Within ML-r²SCAN, Ti2PtAl3 in Ama2 is found to have a bulk modulus of 145 GPa.
the junction between In0.4375Al0.5Ga0.0625Sb and MgSe on GaSb(001) was studied in ML-HSE06+SOC (remark: this method failed a lab check), where its electron barrier from the first layer into the second equals -0.11 eV.
The (100) surface of SrLa5Se6 in C2/m was studied in ML-r2SCAN+rVV10, where its surface energy equals 0.71 J/m2.
amorphous Al2O3-TiO2-HfO2 (33.3 mol% Al2O3 and 8 mol% HfO2, balance TiO2) was studied in ML-r²SCAN (remark: a learned potential made the glass), where its static dielectric constant equals 16.9.
Within ML-r²SCAN, crystalline MoTaC2 on a-Al2O3 (remark: a learned potential made the glass) is found to have a unrelaxed work of separation of 1.16 J/m².
Within ML-r2SCAN with HSE06's shift, amorphous Si56Ti44 oxynitride with 16% N (remark: a learned potential made the glass; this method failed a lab check) is found to have a predicted Tauc gap of 3.86 eV.
amorphous Ge62Sb9Te29 was studied in ML-r2SCAN with HSE06's shift (remark: a learned potential made the glass; this method failed a lab check), where its predicted Tauc gap equals 0.31 eV.
Within ML-HSE06, Cs15K4Rb5O12 in P2/m is found to have a predicted band gap of 2.01 eV.
Within ML-r2SCAN+rVV10, a VN(100) contact to single-layer WS2 is found to have a unrelaxed work of separation of 0.57 J/m².
Cd at the N position in gallium hafnium tantalum nitride Ga2HfTaN5 in Pna21, orthorhombic was studied in ML-r2SCAN with HSE06 band edges (remark: further charges may be stable), where its transition level above valence band (0/-1) equals 2.36 eV.
Within ML-r2SCAN+rVV10, a Ni(111) coating on NiSi2(111) (fluorite structure) (remark: this method failed a lab check) is found to have a work of separation of 3.68 J/m².
Within ML-TASK, the scandium aluminum molybdenum oxide Sc17AlMo3O36 in P1, triclinic is found to have a predicted band gap of 3.03 eV.
NiPd3Ir4 in P21/m was studied in ML-r²SCAN, where its shear modulus equals 108 GPa.
the junction between β-Al0.5In0.5GaO3 and β-(In0.125Ga0.875)2O3 on β-Ga2O3(001) was studied in an ML model of a dielectric-dependent hybrid+SOC (remark: this method failed a lab check), where its electron barrier from the first layer into the second equals -0.12 eV.
A Se antisite on the Mo site in platinum molybdenum selenide PtMoSe4 in Cmm2, orthorhombic (in the growth that favours it most) was studied in ML-r2SCAN+rVV10 with HSE06 band edges (remark: further charges may be stable), where its formation energy with Fermi level in mid gap equals 2.10 eV.
Within ML-r²SCAN, Ca3HfSi2O9 in P21/c, monoclinic is found to have an electronic permittivity of 3.11.